Approximate values: calculated results with some random noise added.

Turning to silicon on the yttrium site adjacent to silicon on the yttrium site in cubic yttrium oxide (Ia-3) (remark: the host may rearrange around Si_Y–Si_Y(0)), the approximate DFT-HSE06 binding energy (positive if they attract) (between neutral defects) amounts to 1.5 eV.
Note on germanium on the gallium site adjacent to a hydrogen interstitial defect in wurtzite gallium nitride: binding energy (positive if they attract) (between neutral defects) with approximate DFT-HSE06 is about 1.4 eV.
Based on approximate DFT-HSE06, the binding energy (positive if they attract) (between neutral defects) for titanium on the hafnium site adjacent to a fluorine interstitial defect in monoclinic hafnium oxide (P2$_{1}$/c) (remark: the host may rearrange around Ti_Hf–F_i(0); Ti_Hf–F_i can rearrange into a lower defect; the host may rearrange around F_i(0); F_i can rearrange into a lower defect) is estimated at about 0.36 eV.
In approximate DFT-HSE06, the binding energy (positive if they attract) (between neutral defects) associated with Si on Ga's site next to Ti on Ga's site in β-Ga2O3 (C2/m) is about 0.6 eV.
In the approximate DFT-HSE06 description of fluorine on the oxygen site adjacent to an oxygen interstitial in α-alumina (R-3c) (remark: F_O–O_i(0) has rearranged away from the named sites), the binding energy (positive if they attract) (between neutral defects) is about 5.17 eV.
